Estimated by a model fitted to DFT

surrogate HSE06 predicts that Ag at a B site next to C on the As site in cubic BAs has a binding energy of the pair in charge state +1 of 1.37 eV.

ML-HSE06 gives a nearest-neighbor pair of zinc on the molybdenum site and tantalum in place of one molybdenum atom in molybdenite (MoS2) in P63/mmc a binding energy associated with Ta_Mo(-1) + Zn_Mo(-1) → Ta_Mo–Zn_Mo(-2) of -0.28 eV.

surrogate HSE06 predicts that an extra, interstitial Li atom beside a F interstitial in Si-I has a binding energy of the pair in charge state 0 of 0.89 eV.

ML-estimated HSE06 predicts that the 1NN complex of a single F atom replacing N with an interstitial Ga atom in wurtzite GaN in P63mc has a binding energy (positive if they attract) (Fermi level at the valence band's top) of -2.47 eV.

ML-estimated HSE06 gives interstitial Na and the Mo_Ca substitutional defect side by side in CaF2 in Fm-3m a fixed-charge binding energy (q = +3) of -0.68 eV.

ML-estimated HSE06 predicts that a vacancy on the Al sublattice as a nearest neighbour of Mn occupying one Al site in wurtzite AlN in P63mc has a neutral complex dissociation energy of 0.72 eV.

surrogate HSE06 predicts that substitutional B on the Hf site paired with one S atom in place of a host O atom at nearest-neighbour distance in hafnon (HfSiO4) has a binding energy (positive if they attract) (B_Hf(-1) + S_O(0) → B_Hf–S_O(-1)) of 1.89 eV.

estimated HSE06 gives Sr occupying one Zr site and a single W atom replacing Zr on neighbouring sites in monoclinic ZrO2 a fixed-charge binding energy for Sr_Zr(0) + W_Zr(+2) + h⁺ → Sr_Zr–W_Zr(+3) of 0.42 eV.

ML-predicted HSE06 predicts that Ti at a site normally held by In immediately neighbouring P on the O sublattice in bixbyite In2O3 in Ia-3 has a pair binding energy at total charge +6 of -0.78 eV.

surrogate HSE06 predicts that the Hf_Si substitutional defect directly beside Ca substituting for Si in α-quartz SiO2 in P3221 has a binding energy (attraction positive) for Ca_Si(+1) + Hf_Si(0) → Ca_Si–Hf_Si(+1) of 0.71 eV.

ML-HSE06 predicts that a single Ti atom replacing Cu in the first coordination shell of C at a site normally held by Cu in cuprite Cu2O has a binding energy of the pair in charge state +1 of 0.42 eV.

ML-predicted HSE06 predicts that the nearest-neighbour pair of a single Cd atom replacing Al and Si on the O sublattice in alpha-Al2O3 in R-3c has a binding energy (positive if they attract) (Cd_Al(-1) + Si_O(+6) → Cd_Al–Si_O(+5)) of 3.57 eV.

estimated HSE06 gives substitutional Al on the Ga site and substitutional P on the Ga site side by side in CuAu-I ordered InGaAs2 in P-4m2 (an ordered alloy) a binding energy (positive if they attract) (Al_Ga(0) + P_Ga(+2) → Al_Ga–P_Ga(+2)) of -0.01 eV.

ML-HSE06 gives C on La's site next to Sn on La's site in rhombohedral LaAlO3 in R-3c a binding energy (positive if they attract) (C_La(-4) + Sn_La(-1) → C_La–Sn_La(-5)) of 0.8 eV.

estimated HSE06 gives strontium substituting for tungsten paired with strontium replacing a tungsten atom in 2H-WSe2 a neutral binding energy of 2.34 eV.

ML-estimated HSE06 gives Cd occupying one Ga site adjacent to C on the P sublattice in 3C-GaP a binding energy for C_P(-1) + Cd_Ga(-1) + 2 h⁺ → C_P–Cd_Ga(0) of 0.02 eV.

estimated HSE06 predicts that phosphorus on the sulfur site beside aluminum at a zinc site in zinc-blende ZnS has a binding energy (positive if they attract) (between neutral defects) of 3.47 eV.

estimated HSE06 gives the nearest-neighbour configuration of one Ti atom in place of a host Hf atom and Sr substituting for Zr in HfZrO4 in Pc (an ordered alloy) an energy released by the reaction Sr_Zr(+1) + Ti_Hf(0) → Sr_Zr–Ti_Hf(+1) of 0.64 eV.

ML-estimated HSE06 predicts that a complex of Ti at a Hf site and a Cu atom at an interstitial site in monoclinic HfO2 has a neutral-state association energy of 2.06 eV.

surrogate HSE06 predicts that a nearest-neighbor pair of W on the C site and substitutional As on the Si sublattice in 4H-SiC has a E_B (neutral) of 1.03 eV.

estimated HSE06 predicts that Zn on the Ga sublattice as a nearest neighbour of substitutional Fe on the Ga site in zinc-blende GaAs has a binding energy (positive if they attract) (Fermi level at the conduction band's bottom) of -0.3 eV.

surrogate HSE06 gives the Br-on-O substitution and the N-on-O substitution side by side in rock-salt MgO a pair binding energy for a Fermi level at the valence band's top of -0.5 eV.

estimated HSE06 gives a nearest-neighbor pair of a gallium atom occupying a zinc site and a beryllium atom occupying a zinc site in zincite (ZnO) a binding energy with pair and constituents neutral of -0.01 eV.

estimated HSE06 predicts that the Lu_W-Zr_W complex in 2H-WS2 has a binding energy for Lu_W(-1) + Zr_W(0) → Lu_W–Zr_W(-1) of 0.15 eV.